ML estimates for materials that may not exist.

Ga3Ba on amorphous HfO2; ML-r2SCAN meta-GGA (remark: a learned potential made the glass; this method failed a lab check); effective work function: 3.30 eV
ZnxCd1−xSe (x = 0.1875)/AlxGa1−xSb (x = 0.9375), pseudomorphic on InP(001); ML-HSE06 + spin-orbit coupling (remark: this method failed a lab check); Ec(Al0.9375Ga0.0625Sb) - Ec(Zn0.1875Cd0.8125Se): 0.96 eV
Ir2Al3 [Immm]; ML-r2SCAN meta-GGA; modulus of rigidity: 98 GPa
Cr (100)–ML PtSe2 interface; ML-r²SCAN+rVV10; ideal work of separation (unrelaxed): 4.15 J/m²
amorphous 61.2WO3·33.7HfO2·2La2O3·3.1SiO2; ML-r2SCAN meta-GGA (remark: a learned potential made the glass); low-frequency dielectric constant: 11.2
Ag5Au6Sb (silver gold antimonide) [Immm], (013) surface; ML-r2SCAN meta-GGA; E_surf: 0.79 J/m²
Ir (111)/HfSiO4 (101) stack; ML-r²SCAN+rVV10 with HSE06 band edges; Schottky barrier Φn: 4.51 eV
InxGa1−xSb (x = 0.4375)/AlxGa1−xSb (x = 0.1875), pseudomorphic on In0.5Al0.5Sb(001); ML-HSE06 + spin-orbit coupling (remark: this method failed a lab check); Ev(In0.4375Ga0.5625Sb) - Ev(Al0.1875Ga0.8125Sb): -0.03 eV
Rb2CdBr2F2 [I4/mmm], (213) surface, from the bulk band edges; ML-r²SCAN+rVV10; ionization energy: 6.30 eV
C4H22Cl3LaO10 [P-1]; ML-r²SCAN+rVV10; hole effective mass: 12.2 m_e
Sc2GaAlO6 (scandium gallium aluminum oxide) [Cm]; ML-r2SCAN meta-GGA; modulus of rigidity: 80 GPa
PtGe2/AlGaSb2 (110) stack; ML-r2SCAN meta-GGA; energy per unit interface area: 0.35 J/m²
Mo7Ta [R-3m], (01-12) surface; ML-r2SCAN meta-GGA; E_surf: 3.23 J/m²
Y3IrTe2 (yttrium iridium telluride) [Immm], Ir/Te site exchange, charge: 0; ML-r²SCAN+rVV10; E_f (close antisite pair): 1.87 eV
amorphous Si42Y23Zn19In16 oxide; ML-r²SCAN+rVV10 (remark: a learned potential made the glass); Young's modulus (Y): 90 GPa
GaTi4N3 (gallium titanium nitride) [P63/mmc], neutral vacancy on the Ti sublattice, Ti-rich growth conditions; ML-r2SCAN meta-GGA; formation energy: 3.47 eV
YBiSe3 (yttrium bismuth selenide) [Cmcm]; ML-r²SCAN+rVV10; direction-averaged phonon thermal conductivity of the isotopically pure crystal at 300 K from the Boltzmann transport equation with r2SCAN: 1.34 W/m·K
GaAs/In0.375Al0.0625Ga0.5625As0.125P0.875, pseudomorphic on Ge(110); ML-HSE06 + spin-orbit coupling (remark: this method failed a lab check); Ec(In0.375Al0.0625Ga0.5625As0.125P0.875) - Ec(GaAs): 0.20 eV
Mn3Mo(CrO4)6 [R3]; ML-HSE06 hybrid DFT; estimated Eg: 2.24 eV
R-3m RbTmS2(10-11) on I4/mmm Ca4As2O(001); ML-r²SCAN+rVV10 with HSE06 band edges (remark: 4f levels left out); Ev(RbTmS2) - Ev(Ca4As2O): -2.17 eV
a-Si18As10Se72; ML-r²SCAN with HSE06's shift (remark: a learned potential made the glass; this method failed a lab check); estimated Tauc-plot optical bandgap: 1.89 eV
ZnSe (100)/Ba4As2O (001) interface; ML-r²SCAN+rVV10 with HSE06 band edges; Ev(ZnSe) - Ev(Ba4As2O): -0.98 eV
ZnGaInSSe3 [P1]; ML-r²SCAN and r²SCAN+rVV10; static dielectric constant κ: 9.6
LaMgCrSnO6 [Pc]; ML-r²SCAN+U; modulus of rigidity: 87 GPa